Surrogate-model predictions

At the ML-estimated r2SCAN+rVV10 level, Cmcm YGe3(001) on Fdd2 Y3Ge5(011) shows an ideal work of separation of 1.72 J/m².
At the ML-estimated r2SCAN+rVV10 level, RuAl(110) on MoN(10−11) (δ-MoN structure) (remark: this method has passed no lab check, and failed one on pairs that react) shows an ideal work of separation of 3.77 J/m².
According to ML-estimated r2SCAN+rVV10, P6/mmm CoSn(0001) on Fm-3m Rb2S(111) (remark: this method failed a lab check: work of separation) has an ideal work of separation of 0.63 J/m².
According to ML-estimated r2SCAN+rVV10, Pt3Sn(111) on CaTiO3(001) (orthorhombic perovskite structure) (remark: this method failed a lab check: a work of adhesion's change between two substrates) has an ideal work of separation of 0.95 J/m².
At the ML-estimated r2SCAN+rVV10 level, P4/mcc NbTe4(110) on C2/m ZnV2O6(001) (remark: this method failed a lab check: work of separation) shows an ideal work of separation of 0.25 J/m².
At the ML-estimated r2SCAN+rVV10 level, Ru(0001)/TaB(101) (CrB type) (remark: this method has passed no lab check, and failed one on pairs that react) shows an ideal work of separation of 4.63 J/m².
According to ML-estimated r2SCAN+rVV10, hexagonal NiAs(10-11) with an orthorhombic Nb3B4(001) overlayer has an ideal work of separation of 4.21 J/m².
According to ML-estimated r2SCAN+rVV10, D03 Fe3Si(100) with a tetragonal ZrSiS(001) overlayer has an ideal work of separation of 2 J/m².
At the ML-estimated r2SCAN+rVV10 level, Fe(110) on TaC(001) (rock salt structure) (remark: this method has passed no lab check, and failed one on pairs that react) shows an ideal work of separation of 3.38 J/m².
At the ML-estimated r2SCAN+rVV10 level, tetragonal InGaSb2(112) [zincblende (110)] with a cubic La(111) overlayer (remark: this method failed a lab check: work of separation) shows an ideal work of separation of 2.06 J/m².
According to ML-estimated r2SCAN+rVV10, Sr(001)/Mo-ended Mo3Si(110) (A15 type) (remark: this method has passed no lab check, and failed one on pairs that react) has an ideal work of separation of 2.28 J/m².
According to ML-estimated r2SCAN+rVV10, tetragonal MgF2(101) with a hexagonal HfB2(0001) overlayer (remark: this method failed a lab check: work of separation) has an ideal work of separation of 1.5 J/m².
According to ML-estimated r2SCAN+rVV10, rhombohedral Bi2Se3(0001) with a cubic LaPb3(111) overlayer (remark: this method failed a lab check: work of separation) has an ideal work of separation of 0.57 J/m².
According to ML-estimated r2SCAN+rVV10, hexagonal V2AlC(0001) with a tetragonal NbP(101) overlayer has an ideal work of separation of 4.52 J/m².
At the ML-estimated r2SCAN+rVV10 level, Pnma TiB(210) on Fm-3m Au(100) shows an ideal work of separation of 3.06 J/m².
According to ML-estimated r2SCAN+rVV10, Pnma NiSi(001) on I4/mmm Ca4Sb2O(001) (remark: this method failed a lab check: work of separation) has an ideal work of separation of 1.3 J/m².